Surrogate-model predictions (not calculations)

Calculations on BaCa2As2 in P-3m1 with ML-r²SCAN and r²SCAN+rVV10 yield a highest polar longitudinal frequency of 245 cm-1.
Calculations on TlAg47S24 in P2/m, monoclinic with ML-r²SCAN yield a highest polar longitudinal frequency of 327 cm-1.
With ML-r²SCAN+rVV10 and HSE06, we obtain for Cd4MnTe4Se in I-42d a highest polar longitudinal frequency of 204 cm-1.
Calculations on BaHgO2 in Pnma, orthorhombic with ML-r²SCAN yield a highest polar longitudinal frequency of 663 cm-1.
Calculations on Cs4CdAs2Cl12 in R-3m, rhombohedral with ML-r²SCAN and r²SCAN+rVV10 yield a highest polar longitudinal frequency of 314 cm-1.
Calculations on CaSr2As2 in P-3m1, trigonal with ML-r²SCAN+rVV10 and r²SCAN yield a highest polar longitudinal frequency of 217 cm-1.
Calculations on CsAgTiF6 in P312, trigonal with ML-r²SCAN yield a highest polar longitudinal frequency of 617 cm-1.
Calculations on Ca2LaCu2GaO7 in Ima2, orthorhombic with ML-r²SCAN and HSE06 yield a highest polar longitudinal frequency of 727 cm-1.
Calculations on AgRhSe3F6 in C2/m, monoclinic with ML-r²SCAN+rVV10 and r²SCAN yield a highest polar longitudinal frequency of 566 cm-1.
Calculations on In7GeIrO8 in F-43m, cubic with ML-r²SCAN yield a highest polar longitudinal frequency of 665 cm-1.
With ML-r²SCAN+U and HSE06, we obtain for Mg8Co4Te2OF33 in P-1, triclinic a highest polar longitudinal frequency of 723 cm-1.
With ML-r²SCAN+rVV10 and r²SCAN, we obtain for Cs2Cu2TeS in Pmmn, orthorhombic a highest polar longitudinal frequency of 367 cm-1.
With ML-r²SCAN+U and HSE06, we obtain for SrNi4O8 in C2/m, monoclinic a highest polar longitudinal frequency of 693 cm-1.
With ML-r²SCAN+rVV10 and r²SCAN, we obtain for AgScHfSe4 in Imma, orthorhombic a highest polar longitudinal frequency of 277 cm-1.
Calculations on CaNi4O8 in R-3m, rhombohedral with ML-r²SCAN+U and HSE06 yield a highest polar longitudinal frequency of 695 cm-1.
With ML-r²SCAN+rVV10 and r²SCAN, we obtain for CdCeN2 in P21/c a highest polar longitudinal frequency of 620 cm-1.
With ML-r²SCAN+U and HSE06, we obtain for Ca2GdSbO6 in Pc, monoclinic a highest polar longitudinal frequency of 722 cm-1.
Calculations on CdTl2GeTe4 in Cmc21 with ML-r²SCAN+rVV10 and r²SCAN yield a highest polar longitudinal frequency of 232 cm-1.
With ML-r²SCAN and r²SCAN+rVV10, we obtain for S2O3F2 in P-1, triclinic a highest polar longitudinal frequency of 1247 cm-1.
Calculations on HgTiAsP in Cc, monoclinic with ML-r²SCAN yield a highest polar longitudinal frequency of 383 cm-1.
With ML-r²SCAN+rVV10 and r²SCAN, we obtain for Ra2SiSe2S2 in P21/m, monoclinic a highest polar longitudinal frequency of 526 cm-1.
Calculations on CaHPS4 in P1 with ML-r²SCAN yield a highest polar longitudinal frequency of 1834 cm-1.
With ML-r²SCAN and r²SCAN+rVV10, we obtain for Mg3CdTe4 in P63mc, hexagonal a highest polar longitudinal frequency of 289 cm-1.
Calculations on Zn2TeS in R-3m, rhombohedral with ML-r²SCAN yield a highest polar longitudinal frequency of 305 cm-1.
With ML-r²SCAN, we obtain for SrLi12ZnO8 in Ama2 a highest polar longitudinal frequency of 758 cm-1.
Calculations on Cu2ZnS3 in Cc, monoclinic with ML-r²SCAN yield a highest polar longitudinal frequency of 348 cm-1.
With ML-r²SCAN and r²SCAN+rVV10, we obtain for Sc2HgSe3S3 in P1, triclinic a highest polar longitudinal frequency of 398 cm-1.
With ML-r²SCAN+U and HSE06, we obtain for Ga2In2O7 in I41/amd a highest polar longitudinal frequency of 797 cm-1.
With ML-r²SCAN+rVV10 and r²SCAN, we obtain for Cs2S (caesium sulphide) in R-3m, rhombohedral a highest polar longitudinal frequency of 208 cm-1.
Calculations on NiLaFeO4 in Imma, orthorhombic with ML-r²SCAN+U and HSE06 yield a highest polar longitudinal frequency of 712 cm-1.
Calculations on GeSb4S8 in F-43m, cubic with ML-r²SCAN yield a highest polar longitudinal frequency of 356 cm-1.
Calculations on HoInO3 in P312, trigonal with ML-r²SCAN+U and HSE06 yield a highest polar longitudinal frequency of 631 cm-1.